Ga₅P₃Se₃(100) surface (Cc, #9)
functional: ML-r2SCAN+rVV10
surface energy: 0.79 J/m2